* Ca$_{3}$TeO$_{6}$ (space group #148), (21$\bar{3}$4) face, from the bulk band edges: ML-r2SCAN meta-GGA electron affinity χ 1.47 eV
* AcTaIn4Ge4O18 (space group C2/c), (001) surface, from the bulk band edges: ML-HSE06 hybrid DFT electron affinity χ 3.67 eV
* TlSbS2 (space group R-3m), (10-11) surface, from the bulk band edges: ML-HSE06 hybrid DFT electron affinity χ 3.82 eV
* BaBi2O4 (space group C2/m), (201) surface, from the bulk band edges: ML-HSE06 hybrid DFT electron affinity χ 1.66 eV
* ordered Rb$_{0.5}$Na$_{0.5}$H (space group #20), (101) face, from the bulk band edges: ML-HSE06 hybrid DFT electron affinity χ 0.04 eV
* ordered Hg$_{0.5}$Zn$_{0.5}$Te$_{0.25}$S$_{0.75}$ (space group #5), (100) face, from the bulk band edges: ML-r2SCAN+rVV10 electron affinity χ 4.89 eV
* NaLi2CrCl6 (space group C2/c), (11-1) surface, from the bulk band edges: ML-r2SCAN+U electron affinity χ 4.63 eV
* GaGeSiP (space group #9), (101) face, from the bulk band edges: ML-HSE06 hybrid DFT electron affinity χ 3.73 eV
* BaYAgS3 (space group Cmcm), (011) surface, from the bulk band edges: ML-HSE06 hybrid DFT electron affinity χ 3.38 eV
* SrSi$_{6}$N$_{8}$ (space group #44), (010) face, from the bulk band edges: ML-r2SCAN meta-GGA electron affinity χ 2.07 eV
* SrSb2O6 (space group C2/c), (021) surface, from the bulk band edges: ML-HSE06 hybrid DFT electron affinity χ 4.21 eV
* RbSSiN (space group #62), (001) face, from the bulk band edges: ML-HSE06 hybrid DFT electron affinity χ -0.16 eV
* barium radium protactinium oxide (BaRaPa$_{4}$O$_{12}$) (space group #123), (001) face, from the bulk band edges: ML-HSE06 hybrid DFT electron affinity χ 0.85 eV
* bismuth iron palladium oxide (Bi$_{2}$FePdO$_{6}$) (space group #6), (100) face, from the bulk band edges: ML-r2SCAN+U electron affinity χ 4.42 eV
* lanthanum indium niobium oxide (La$_{7}$InNb$_{24}$O$_{72}$) (space group #1), (1$\bar{3}$2) face, from the bulk band edges: ML-HSE06 hybrid DFT electron affinity χ 3.85 eV
* ZnSiAsP (space group #24), (211) face, from the bulk band edges: ML-r2SCAN meta-GGA electron affinity χ 3.95 eV
* niobium cobalt antimonide (Nb$_{4}$Co$_{5}$Sb$_{5}$) (space group #82), (103) face, from the bulk band edges: ML-r2SCAN+rVV10 electron affinity χ 3.64 eV
* samarium titanium oxide (Sm$_{2}$Ti$_{3}$O$_{9}$) (space group #12), (31$\bar{1}$) face, from the bulk band edges: ML-HSE06 hybrid DFT (remark: 4f levels left out) electron affinity χ 3.61 eV
* BaMg2As2 (space group P-3m1), (10-11) surface, from the bulk band edges: ML-r2SCAN+rVV10 electron affinity χ 2.31 eV
* scandium lead fluoride (ScPbF$_{6}$) (space group #2), (01$\bar{1}$) face, from the bulk band edges: ML-r2SCAN meta-GGA electron affinity χ 6.80 eV
* CaFe$_{2}$OS$_{2}$ (space group #59), (021) face, from the bulk band edges: ML-HSE06 hybrid DFT electron affinity χ 3.25 eV
* MgPTeO$_{5}$ (space group #2), (100) face, from the bulk band edges: ML-HSE06 hybrid DFT electron affinity χ 3.03 eV
* AgBePS$_{4}$ (space group #33), (110) face, from the bulk band edges: ML-HSE06 hybrid DFT electron affinity χ 3.51 eV
* Sc2Te2Se (space group I-4), (114) surface, from the bulk band edges: ML-r2SCAN meta-GGA electron affinity χ 4.48 eV